Machine-learning estimates, not calculations

ML-predicted r2SCAN+rVV10 run on Im-3m Cs(110) on P63/mmc Na3P(10-10) (remark: this method failed a lab check: work of separation) finished: W_sep = 0.18 J/m^2
ML-predicted r2SCAN+rVV10 run on Ga(010) on top of ε-TaN-type TaN(10−11) (remark: this method has passed no lab check, and failed one on pairs that react) finished: W_sep = 2.19 J/m^2
ML-predicted r2SCAN+rVV10 run on TaTe4(100) deposited on Ba3In2O6(001) (remark: this method failed a lab check: work of separation) finished: W_sep = 0.34 J/m^2
ML-predicted r2SCAN+rVV10 run on YI3(0001) deposited on Bi2Te2Se(0001) finished: W_sep = 0.22 J/m^2
ML-predicted r2SCAN+rVV10 run on CaSe(100) deposited on MgGeAs2(001) finished: W_sep = 0.64 J/m^2
ML-predicted r2SCAN+rVV10 run on Rh2P(111) deposited on YN(100) (remark: this method failed a lab check: work of separation) finished: W_sep = 1.94 J/m^2
ML-predicted r2SCAN+rVV10 run on Pt(100) deposited on Pt2Ge3(100) finished: W_sep = 4.07 J/m^2
ML-predicted r2SCAN+rVV10 run on BaO(100) deposited on Ba2BiSbO6(10-14) finished: W_sep = 0.58 J/m^2
ML-predicted r2SCAN+rVV10 run on I4/mmm TiGa3(112) on I4/mcm Ni2B(211) finished: W_sep = 3.53 J/m^2
ML-predicted r2SCAN+rVV10 run on Zr(10-11) deposited on Pt6Si5(001) finished: W_sep = 4.33 J/m^2
ML-predicted r2SCAN+rVV10 run on Au(110) deposited on HfB12(110) finished: W_sep = 3.32 J/m^2
ML-predicted r2SCAN+rVV10 run on TaRu(110) deposited on TaO2(110) finished: W_sep = 2.81 J/m^2
ML-predicted r2SCAN+rVV10 run on NbSi2(10-11) deposited on Ru(10-11) finished: W_sep = 5.03 J/m^2
ML-predicted r2SCAN+rVV10 run on Ba2ZnAs2(010) deposited on MgH2(110) finished: W_sep = 0.51 J/m^2
ML-predicted r2SCAN+rVV10 run on GeSe(100) deposited on PtS2(0001) finished: W_sep = 0.33 J/m^2
ML-predicted r2SCAN+rVV10 run on Ta2C(0001) deposited on CaMg2N2(0001) (remark: this method failed a lab check: work of separation) finished: W_sep = 1.32 J/m^2